| Compound | Symmetry | Method | A^U |
|---|---|---|---|
| Y2Cr5B4 | Fmmm | ML-r2SCAN meta-GGA | 0.31 |